Estimated by a model fitted to DFT

1. cubic CeO2, complex of Na substituting for Ce and a Cu interstitial: ML-HSE06 (remark: shallow levels aren't counted) (+1/0) level measured from the valence band maximum 0.84 eV
2. WSe2, Hf_i, q = +4, bulk 2H: ML-estimated r2SCAN hopping barrier for long-range diffusion 1.57 eV
3. quartz-type GeO2, diffusing C interstitials, q = 0: ML-estimated r2SCAN kinetic barrier to long-range diffusion 2.17 eV
4. bulk hexagonal BN, Mn on B's site next to Sr on B's site: estimated HSE06 (remark: shallow levels aren't counted) energy of the +2/+1 transition below the conduction band bottom 4.92 eV